Estimates for ideal, clean interfaces

| Formula | Functional | Remark | Work of separation [J/m²] |
|---|---|---|---|
| Tl(0001)–Hf-ended aluminium diboride-structured HfB2(0001) interface | ML-predicted r²SCAN+rVV10 | this method has passed no lab check, and failed one on pairs that react | 2.4 |